Estimates from a network trained on simulations for real and hypothetical materials (not calculations)

compound; theory; remark; interface separation energy [J/m2]
VNi3(101) [I4/mmm]/Ge2Sb2Te5(0001) [P-3m1] interface; ML-r2SCAN+rVV10; this method failed a lab check; 2.73
CsS(101) [Immm]/ScPdSb(110) [F-43m] interface; ML-r2SCAN+rVV10; this method failed a lab check; 0.83